Approximate values: calculated results with some random noise added.

We consider the SrHfO3/LaInO3 interface on a (001) SrHfO3 substrate (remark: this method failed a lab check: barrier for electrons), for which the approximate dielectric-dependent hybrid with spin–orbit coupling conduction band offset ΔEc (positive if lower in SrHfO3) is -0.95 eV.
This section concerns Bi2Te3 on ZrNI, whose conduction band offset ΔEc (positive if lower in ZrNI) in approximate r2SCAN+rVV10 with HSE06 band edges is -0.9 eV.
Note that the approximate HSE dopant segregation energy (interface minus Si bulk) for Si0.75Ge0.25 on (001) Si with Bi substitution for either Ge or Si at the interface (1.69×10¹⁴ per cm²) (remark: the alloy is an ordered stand-in) is -0.07 eV.
Method: approximate r2SCAN with HSE06 band edges; property: hole barrier height; structure: ZrCr2 on GaAs(110) (remark: this method failed its lab check); value: 0.98 eV.
Method: approximate r²SCAN; property: change in ΔEv and ΔEc (GaAs − Ge); structure: GaAs on Ge(001) with Se incorporated on Ge sites at the interface (0.78×10¹⁴ per cm²); value: 0.19 eV.
Going by approximate r²SCAN, the work of separation with slabs frozen at the interface geometry for the crystalline Ti3ZrC4–amorphous ZrO2 interface, with 4.5 O/nm² at the interface (remark: a learned potential made the glass) should be 3.52 J/m^2.
The approximate r²SCAN data give the vacancy formation energy for diffusion of Rh-site Mg via Rh vacancies in fcc rhodium (Fm-3m, no. 225) as 1.94 eV.
